crystal & symmetry & case & theory & result \\
\hline
Ta2MoOs & Fm-3m & (211) surface & ML-r2SCAN+rVV10 & workfunction 4.10 eV \\
MoBi2S2 & P3m1 & - & ML-rev-vdW-DF2 & formation energy -0.45 eV atom⁻¹ \\
CaDy$_{14}$SnS$_{24}$ & P2$_1$ & - & ML-r2SCAN & hole effective mass m$_h$* 1.66 m0 \\
Sr12Ge3TeSe2I6 & P2/m & - & ML-HSE06 & predicted band gap 0.78 eV \\